Properties predicted by machine learning for real and hypothetical materials:

* Zr (0001)/monolayer MoTe₂: ML-r²SCAN+rVV10 work per unit area to rigidly separate the interface 1.67 J/m2
* Cu(In) alloy at 850 K: ML-r2SCAN meta-GGA grain boundary segregation free energy -0.54 eV
* amorphous Si₃₃.₅Sr₈.₉O₂₀.₇N₃₆.₈: ML-r²SCAN+rVV10 (remark: a learned potential made the glass) density 3.25 g/cm³
* Ga₃Y₄Ca in I4/mcm: ML-r2SCAN meta-GGA free-carrier plasma frequency 1.52 eV
* CuLa₃GeS₇ in P6₃, antimony atom occupying a germanium lattice site, in the growth regime where the defect forms most readily: ML-r²SCAN with HSE06 band edges (remark: further charges may be stable) formation energy ΔEf with the Fermi level at the center of the bandgap 0.61 eV
* amorphous Si₃₅.₂Sc₁.₉O₄₂.₈N₂₀.₂: ML-r2SCAN meta-GGA (remark: a learned potential made the glass) estimated band gap including tail states 3.30 eV
* ScB₁₂/InAlAs₂ (001) interface: ML-r2SCAN meta-GGA γ_int 1.53 J/m2
* Bi₃Cr₅Sc₂F₃₀ in I4/mcm: ML-HSE06 hybrid DFT clamped-ion dielectric permittivity ε(∞) 2.58
* amorphous GeAsSbSe (atomic ratio Ge:As:Sb:Se = 4:15:13:68): ML-r²SCAN with HSE06's shift (remark: a learned potential made the glass; this method failed a lab check) estimated optical gap E_opt from Tauc extrapolation 1.46 eV
* amorphous Al₁₅Zr₁₅.₄Hf₇.₁O₅₁.₈N₁₀.₆: ML-r²SCAN+rVV10 (remark: a learned potential made the glass) ΔE_form -3.14 eV/atom
* Sc₂BaSi₃O₁₀ in P2₁/m, nitrogen atom occupying an oxygen lattice site, in the growth regime where the defect forms most readily: ML-r²SCAN with HSE06 band edges (remark: further charges may be stable) formation energy ΔEf with the Fermi level at the center of the bandgap 1.32 eV
* AlMg₂SbS₅ in Cmcm: ML-DD-r²SCANH with spin-orbit coupling estimated band gap 2.68 eV
* BiInBa₂P in P2₁/m, (011) facet: ML-r²SCAN+rVV10 vacuum work function 2.73 eV
* Fe₄MgO₅ in P-1: ML-r²SCAN+U bulk elastic modulus 171 GPa
* SnPd₉Mg₂ in R-3m: ML-r²SCAN, quasi-harmonic to first order r²SCAN orientation-averaged coefficient of linear thermal expansion at 300 K 13.9 ppm/°C
* amorphous Co51B38Ta11: ML-r2SCAN meta-GGA (remark: a learned potential made the glass) density 9.59 g/cm³
* SnAg2ZrS4 in P21: ML-r²SCAN+rVV10 estimated band gap 1.04 eV
* Pt₂BaGe in P2/m: ML-r2SCAN meta-GGA bulk elastic modulus 79 GPa
* AlAs/Ga₀.₃₁₂₅In₀.₆₈₇₅P heterojunction on a (001) Al₀.₆₈₇₅Ga₀.₃₁₂₅P substrate: ML-HSE06 + spin-orbit coupling (remark: this method failed a lab check) valence band offset Ev(AlAs) − Ev(In₀.₆₈₇₅Ga₀.₃₁₂₅P) -0.15 eV
* BaGe₂As₂ in P4₂mc, arsenic vacancy: ML-HSE06 hybrid DFT (remark: further charges may be stable) trap level Et − Ev (+/0) 0.18 eV
* ZnCuPtMg in F-43m: ML-r2SCAN meta-GGA heat of formation -0.45 eV/atom
* cesium tantalate in Pnma, (021) facet: ML-r2SCAN meta-GGA E_surf 0.32 J/m2
* Rb₂GeCl₅F in I4mm: ML-r²SCAN+rVV10 estimated band gap 2.74 eV
* Ta(Ti) alloy at 400 K: ML-r2SCAN meta-GGA grain boundary segregation free energy -0.41 eV
* crystalline MoOs/a-HfSiO₄, interfacial oxygen 2 nm⁻²: ML-r2SCAN meta-GGA (remark: a learned potential made the glass; this method failed a lab check) EWF 4.72 eV
* amorphous SiSbTeSe (atomic ratio Si:Sb:Te:Se = 27:31:9:33): ML-r²SCAN with HSE06's shift (remark: a learned potential made the glass; this method failed a lab check) estimated optical gap E_opt from Tauc extrapolation 0.87 eV
* WZr₂N₄ in Cm, (100) facet: ML-r2SCAN meta-GGA valence band maximum below the vacuum level 3.31 eV
* Hg₂Mg₄Se₃S₃ in Cmc2₁: ML-G0W0 with spin-orbit coupling estimated band gap 2.78 eV
* YSi/H-terminated diamond (110) interface: ML-r2SCAN meta-GGA γ_int 0.35 J/m2
* GaN–a-Zn₀.₆La₀.₄O₁.₂ interface: ML-r²SCAN with hybrid band edges (remark: a learned potential made the glass; this method failed a lab check) conduction band offset (Zn₀.₆La₀.₄O₁.₂ relative to GaN) 0.48 eV
* Mo₃LiRbO₁₀ in Pnma: ML-r2SCAN meta-GGA heat of formation -2.19 eV/atom
* tribarium silicate in I4/mcm, vanadium atom occupying a silicon lattice site: ML-r²SCAN with HSE06 band edges (remark: further charges may be stable) trap level Et − Ev (+/0) 2.79 eV